Estimates only: a machine-learned model predicted what each named method would give, and no value below is a calculation or measurement. Some random noise has been added.

The ML-HSE06 prediction for the pair binding energy of monoclinic ZrO2 containing the Mn_i defect and one Na atom in an interstitial position as nearest neighbours (remark: all defects neutral) is about 0.94 eV.
Turning to the Sn_Si substitutional defect immediately neighbouring N at an interstitial site in zircon, ZrSiO4, the ML-HSE06 pair binding energy (energy of the isolated neutral defects minus that of the neutral pair) amounts to 0.1 eV.
With exchange and correlation described by ML-r2SCAN, the best-site segregation energy (interface minus semiconductor interior) for the N_Si substitutional defect at the interface that Si(001) forms with Y5Ge3 (remark: an idealized interface) is -2.4 eV.
At the ML-HSE06 level, the neutral binding energy (referenced to the two isolated neutral defects, positive if pairing is favoured) for an interstitial Cr atom as a nearest neighbour of As at a site normally held by In in bixbyite In2O3 is 1.47 eV.
ML-r2SCAN | the Ag(111)/α-MoB-type MoB(110) boundary decorated with 8.9 atoms/nm² of Ti (remark: not checked against measurements) | interfacial work of separation | 2.3 J/m2
Method: ML-HSE06; property: pair binding strength (energy by which the neutral pair lies below its separate neutral constituents); structure: one P atom in place of a host Cd atom and W at a site normally held by Cd side by side in CdTe (F-43m); value: 0.2 eV.
For Ru(0001) on B-type pentoxide-type Nb2O5(111) with 11.9 atoms of S per square nanometre between them (remark: this method failed a lab check: a work of adhesion's change between two substrates), the impurity-modified work of separation at the ML-r2SCAN+rVV10 level of theory is 0.4 J/m2.
We consider FeB-type HfSi(111) coated with Zn(0001), with 3.1 atoms of O per square nanometre at the boundary (remark: this method has passed no lab check, and failed one on pairs that react), for which the ML-r2SCAN+rVV10 film-substrate work of separation (including relaxation, with the impurity remaining on the surface where it is more stable) is about 1.1 J/m2.
For reference, the ML-r2SCAN interface segregation energy (referenced to the dopant inside the semiconductor, negative if the best interface site attracts it) for interstitial Cr in the interfacial region of Ca (fcc)/Si(110) (remark: an idealized interface) is -1.5 eV.
Question: For a film of Ru(0001) on Ti-ended PbTiO3(100) (tetragonal perovskite structure) with Cl at a coverage of 3/4 ML at the interface (remark: not checked against measurements), what is the interfacial work of separation in ML-r2SCAN? Answer: 0.2 J/m2.
In the case of interstitial Ni at the buried interface of ErSi-covered SiGe(001) (remark: an idealized interface), the interfacial segregation energy (energy at the preferred interface site, taking the semiconductor interior as zero) from ML-r2SCAN is -1.4 eV.
The work of separation after relaxation obtained with ML-r2SCAN+rVV10 for Pb(001) on Sn-ended 211 MAX-type Zr2SnC(0001) with F at a coverage of 2/3 ML where the two meet (remark: this method has passed no lab check, and failed one on pairs that react) is 1.04 J/m².
[ML-r2SCAN] The work of separation after relaxation for a film of Au(001) on Ru-ended caesium chloride-type RuSi(111) with S at a coverage of 0.41 ML at the interface (remark: not checked against measurements) is about 0.2 J/m2.
For an interface between Pd5In3 and Si(111) containing an interstitial Ti atom (remark: an idealized interface), ML-r2SCAN gives the interface segregation energy as about -1.80 eV.
